ML estimates

ML-QSGW predicts that Bi1 H3 La4 O16 (Cmmm, #65) has a predicted band gap of 4.99 eV.

an ML model of an optimally tuned hybrid with spin-orbit coupling gives Ag2 O11 Ta4 (R3̄c, #167) a predicted band gap of 4.42 eV.

ML-HSEsol predicts that Br18 Cs6 In1 Pb5 (P1̄, #2) has a predicted band gap of 1.13 eV.

ML-GW (G0W0@r²SCAN) gives CoY4O7 (Cmcm) a predicted band gap of 2.95 eV.

ML-hybrid DFT (HSE06) predicts that Ba8Sn3N8 (C2/m) has a predicted band gap of 0.23 eV.

ML-hybrid DFT (HSE06) predicts that Pb3Si2O7 (R-3c) has a predicted band gap of 3.96 eV.

ML-HSEsol gives Ga31 Lu1 P16 Sb16 (C2, #5) a predicted band gap of 1.35 eV.

ML-hybrid DFT (HSE06) predicts that P2 S7 Te1 (P1̄, #2) has a predicted band gap of 2.38 eV.

ML-hybrid DFT (HSE06) predicts that Ge1 Ir1 Ta1 (Pnma, #62) has a predicted band gap of 0.00 eV.

ML-hybrid DFT (HSE06) predicts that LiRhW2O8 (P2/c) has a predicted band gap of 2.98 eV.

ML-hybrid DFT (HSE06) gives Dy2 S2 Se1 (Fddd, #70) (remark: 4f levels left out) a predicted band gap of 2.41 eV.

ML-hybrid DFT (HSE06) gives La3AgN (Pnma) a predicted band gap of 0.00 eV.

ML-hybrid DFT (HSE06) predicts that Co₃O₄ (tricobalt tetraoxide) (P2₁/c, #14) has a predicted band gap of 2.67 eV.

ML-hybrid DFT (HSE06) gives Ca4 Fr1 N6 Pb1 Zn1 (P2₁, #4) a predicted band gap of 0.82 eV.

ML-hybrid DFT (HSE06) predicts that Cr5 Lu4 O24 Te1 (P1, #1) has a predicted band gap of 3.74 eV.

ML-hybrid DFT (HSE06) gives As2 Ni1 Zr1 (I4̄2d, #122) a predicted band gap of 0.00 eV.

ML-hybrid DFT (HSE06) predicts that Ir1 Os1 Sb1 Sn1 Ta2 (R3m, #160) has a predicted band gap of 1.40 eV.

ML-hybrid DFT (HSE06) predicts that Bi12CoO20 (I23) has a predicted band gap of 2.33 eV.

ML-hybrid DFT (HSE06) gives Cu4 Mg2 Nb4 O21 P2 (P3m1, #156) a predicted band gap of 3.42 eV.

ML-hybrid DFT (HSE06) gives Cu1 Lu2 Mg3 Mn2 S13 Tl3 Zn3 (Cm, #8) a predicted band gap of 2.41 eV.

ML-hybrid DFT (HSE06) gives O1 S7 (C2/c, #15) a predicted band gap of 2.87 eV.

ML-hybrid DFT (HSE06) gives As2 Ba3 Hg1 K2 S2 (P3̄m1, #164) a predicted band gap of 1.52 eV.

ML-hybrid DFT (HSE06) gives Cr3 Cs1 H1 Mn1 O10 (C2, #5) a predicted band gap of 2.31 eV.

ML-hybrid DFT (HSE06) gives Mn15OsON15 (Cm) a predicted band gap of 0.09 eV.

ML-hybrid DFT (HSE06) predicts that Cd1 K1 Sb1 (P6₃/mmc, #194) has a predicted band gap of 0.63 eV.

ML-hybrid DFT (HSE06) gives Ge1 K16 O48 Rb16 Te15 (P3, #143) a predicted band gap of 4.19 eV.

ML-hybrid DFT (HSE06) gives Ba1 Co1 F4 (I4/mcm, #140) a predicted band gap of 5.03 eV.

ML-DD-RSH-CAM with spin-orbit coupling predicts that Ba1 O4 Sn3 (P6̄2c, #190) has a predicted band gap of 3.08 eV.

ML-hybrid DFT (HSE06) predicts that Ca3 Ce1 P6 Th2 (C2/m, #12) has a predicted band gap of 1.16 eV.

ML-hybrid DFT (HSE06) gives Ba2 Bi1 Mn1 O8 (I4̄, #82) a predicted band gap of 2.34 eV.

ML-hybrid DFT (HSE06) gives Cr1 Mg3 N4 (Pmm2, #25) a predicted band gap of 2.09 eV.

ML-hybrid DFT (HSE06) gives Al1 O6 Sb1 V1 (P4₂nm, #102) a predicted band gap of 3.09 eV.